| Crystal | Symmetry | Case | Functional | Remark | Result |
|---|---|---|---|---|---|
| Ru | P63/mmc | dilute Hf solute | ML-DFT-r2SCAN | - | enthalpy of solution from the pure element -0.5 eV |
| Pr4Ti3Nb2Cl2O16 | P2221 | - | ML-DFT-r2SCAN | - | clamped-ion dielectric permittivity ε(∞) 4.8 |
| amorphous O53Si38H9 at 2.360 g/cm³ | - | - | ML-r2SCAN+rVV10 | a learned potential made the glass | E_form -2.1 eV/atom |
| InCuO2 | P6_3/mmc, hexagonal | Mg incorporated on the Cu sublattice (MgCu) | ML-DFT-HSE06 | further charges may be stable | E(+/0) - E_VBM 1.6 eV |
| Mg3In4Bi | C2/m | - | ML-DFT-r2SCAN | - | ΔEf 0.0 eV/atom |
| LaZrSb3 | Pmm2 | - | ML-r2SCAN+rVV10 | - | modulus of elasticity in shear 40 GPa |
| Se0.42Ga0.28Te0.26In0.04 glass | - | - | ML-r2SCAN+rVV10 | a learned potential made the glass | E_form -0.4 eV/atom |
| ZrZnBi2O6 | R3, rhombohedral | N incorporated on the O sublattice (NO) | ML-DFT-HSE06 | further charges may be stable | E(+/0) - E_VBM 1.0 eV |
| AlGa2Se2S2 | Pnnm, orthorhombic | temperature: 300 | ML-r2SCAN+rVV10 | - | isotopically pure average lattice thermal conductivity at 300 K (r2SCAN, BTE) 8 W/(m K) |
| amorphous Ge24Te9S67 (at.%) | - | - | an ML model of a learned potential | - | mass per unit volume 2.7 g/cc |
| film of hexagonal TaB2(10-12) on monoclinic As2Te3(100) | - | - | ML-r2SCAN+rVV10 with HSE06 band edges | this method failed a lab check | n-type Schottky barrier height 0.2 eV |
| CaAs4S7 | P2/c, monoclinic | - | ML-DFT-r2SCAN | without LO-TO splitting | top zone-centre optical mode 404 cm⁻¹ |
| amorphous Ge22S71Se7 | - | - | ML-DFT-r2SCAN | a learned potential made the glass | static dielectric constant 5.4 |
| Mn7Si14Ge2Mo | Cmcm, orthorhombic | - | ML-DFT-r2SCAN | - | plasma energy 1.7 eV |
| Nb3TaLi4O12 | R3, rhombohedral | Cl incorporated on the O sublattice (ClO) | ML-DFT-HSE06 | further charges may be stable | E(+/0) - E_VBM 4.3 eV |
| CuHgInTe3 | C2221 | Sb on Te's site | an ML model of the study of a defect (r2SCAN+rVV10, against HSE06's band edges) | further charges may be stable | mid-gap defect formation energy in the most favourable chemical-potential limit 0.6 eV |